Machine-learning estimates, not calculations

Q: What does estimated r2SCAN+rVV10 give for zirconium ditelluride (0001) [P-3m1] on a barium hexafluorosilicate (11-20) [R-3m] substrate (remark: this method failed a lab check: work of separation)?
A: The work of separation W<sub>sep</sub> is 0.19 J/m².

Task: estimate the estimated r2SCAN+rVV10 result for Pm-3m CsPbCl3(100) on I4/mmm Sr2TiO4(001).
Answer: work of separation W<sub>sep</sub> 0.8 J/m²

Task: estimate the estimated r2SCAN+rVV10 result for C2/m TaSb2(001) on P-6m2 MoP(0001).
Answer: work of separation W<sub>sep</sub> 4.22 J/m²

Task: estimate the estimated r2SCAN+rVV10 result for SrHg (100) [Pm-3m] on a lanthanum oxytelluride (101) [I4/mmm] substrate (remark: this method failed a lab check: work of separation).
Answer: work of separation W<sub>sep</sub> 0.77 J/m²

Q: What does estimated r2SCAN+rVV10 give for MgAu (111) [Pm-3m] on a SrSi<sub>6</sub>N<sub>8</sub> (010) [Imm2] substrate (remark: this method failed a lab check: work of separation)?
A: The work of separation W<sub>sep</sub> is 1.57 J/m².

Q: What does estimated r2SCAN+rVV10 give for rhenium (10-10) [P6<sub>3</sub>/mmc] on a Ta<sub>5</sub>B<sub>6</sub> (111) [Cmmm] substrate?
A: The work of separation W<sub>sep</sub> is 4.91 J/m².

Task: estimate the estimated r2SCAN+rVV10 result for a tin (100)/C-terminated antiperovskite-structured Ti<sub>3</sub>AlC (001) stack (remark: this method has passed no lab check, and failed one on pairs that react).
Answer: work of separation W<sub>sep</sub> 2.14 J/m²

Task: estimate the estimated r2SCAN+rVV10 result for TiRu (111) [Pm-3m] on a platinum (100) [Fm-3m] substrate.
Answer: work of separation W<sub>sep</sub> 5.66 J/m²

Q: What does estimated r2SCAN+rVV10 give for Pnnm CuSe2(010) on Fm-3m TaN(100)?
A: The work of separation W<sub>sep</sub> is 1.64 J/m².

Task: estimate the estimated r2SCAN+rVV10 result for lead zirconate (001) [Pbam] on a barium tungstate (001) [I4<sub>1</sub>/a] substrate.
Answer: work of separation W<sub>sep</sub> 1.45 J/m²

Q: What does estimated r2SCAN+rVV10 give for gold (110) [Fm-3m] on a barium hexafluorogermanate (01-12) [R-3m] substrate (remark: this method failed a lab check: work of separation)?
A: The work of separation W<sub>sep</sub> is 0.49 J/m².

Task: estimate the estimated r2SCAN+rVV10 result for Co<sub>2</sub>MnAl (100) [Fm-3m] on a CuAu<sub>3</sub> (100) [Pm-3m] substrate.
Answer: work of separation W<sub>sep</sub> 4.03 J/m²

Q: What does estimated r2SCAN+rVV10 give for a gold (111)/wolframite-structured zinc tungstate (010) stack (remark: this method failed a lab check: a work of adhesion's change between two substrates)?
A: The work of separation W<sub>sep</sub> is 0.54 J/m².

Task: estimate the estimated r2SCAN+rVV10 result for Im-3m Ir3Ge7(100) on Pnnm FeAs2(101) (remark: this method failed a lab check: work of separation).
Answer: work of separation W<sub>sep</sub> 2.2 J/m²

Q: What does estimated r2SCAN+rVV10 give for NdPt<sub>2</sub> (110) [Fd-3m] on a gallium nitride (11-20) [P6<sub>3</sub>mc] substrate (remark: this method failed a lab check: work of separation)?
A: The work of separation W<sub>sep</sub> is 2.29 J/m².

Task: estimate the estimated r2SCAN+rVV10 result for chrome carbide (001) [Pnma] on a lead titanate (100) [Pm-3m] substrate (remark: this method failed a lab check: work of separation).
Answer: work of separation W<sub>sep</sub> 3.22 J/m²

Q: What does estimated r2SCAN+rVV10 give for Fd-3m LaRu2(100) on P63/mmc WS2(0001) (remark: this method failed a lab check: work of separation)?
A: The work of separation W<sub>sep</sub> is 1.4 J/m².

Q: What does estimated r2SCAN+rVV10 give for a titanium aluminide (101)/spinel-structured zinc gallate (001) stack (remark: this method failed a lab check: a work of adhesion's change between two substrates)?
A: The work of separation W<sub>sep</sub> is 1.72 J/m².

Q: What does estimated r2SCAN+rVV10 give for CaNb<sub>2</sub>O<sub>4</sub> (100) [Pbcm] on an iron diarsenide (101) [Pnnm] substrate?
A: The work of separation W<sub>sep</sub> is 1.71 J/m².

Q: What does estimated r2SCAN+rVV10 give for rubidium germanium iodide (100) [Pm-3m] on a platinum diphosphide (100) [Pa-3] substrate?
A: The work of separation W<sub>sep</sub> is 0.51 J/m².

Task: estimate the estimated r2SCAN+rVV10 result for distrontium silicide (001) [Pnma] on a neodymium phosphate (010) [P2<sub>1</sub>/c] substrate.
Answer: work of separation W<sub>sep</sub> 0.91 J/m²

Task: estimate the estimated r2SCAN+rVV10 result for strontium zirconate (110) [Pm-3m] on a CuRhO<sub>2</sub> (01-12) [R-3m] substrate.
Answer: work of separation W<sub>sep</sub> 1.85 J/m²

Task: estimate the estimated r2SCAN+rVV10 result for iridium (100) [Fm-3m] on a molybdenum phosphide (0001) [P-6m2] substrate.
Answer: work of separation W<sub>sep</sub> 6.63 J/m²

Q: What does estimated r2SCAN+rVV10 give for a nickel (001)/CrB-structured yttrium monosilicide (010) stack (remark: this method has passed no lab check, and failed one on pairs that react)?
A: The work of separation W<sub>sep</sub> is 3.19 J/m².